Neural-network predictions for possibly hypothetical materials:

an ML model of a learned potential gives amorphous Ge30Ga40S30 a volumetric mass density of 4.19 g/cm^3.
an ML model of a learned potential gives Ge0.41As0.08Te0.51 glass a volumetric mass density of 5.33 g/cm^3.
an ML model of a learned potential gives As0.65Se0.35 glass a volumetric mass density of 4.36 g/cm^3.
an ML model of a learned potential gives amorphous S16Se84 a volumetric mass density of 3.75 g/cm^3.
an ML model of a learned potential predicts that amorphous La62Ta24As14 oxide has a volumetric mass density of 6.09 g/cm^3.
an ML model of a learned potential gives Si0.81Ti0.12Y0.07O1.965 glass a volumetric mass density of 2.43 g/cm^3.
an ML model of a learned potential predicts that amorphous Ga20Si16Te52Sb12 has a volumetric mass density of 4.87 g/cm^3.
an ML model of a learned potential predicts that Si0.46Mg0.32Sc0.22O1.57 glass has a volumetric mass density of 2.83 g/cm^3.
an ML model of a learned potential gives amorphous Al53Si26Mg21 oxide a volumetric mass density of 2.70 g/cm^3.
an ML model of a learned potential predicts that amorphous Si50Sr28La14Mg8 oxide has a volumetric mass density of 3.72 g/cm^3.
an ML model of a learned potential gives SiMgTiOxNy glass (Si:Mg:Ti = 56:36:8, O:N = 71:29) a volumetric mass density of 2.78 g/cm^3.
an ML model of a learned potential gives Al0.8Mg0.1La0.08Si0.02O1.46 glass a volumetric mass density of 3.30 g/cm^3.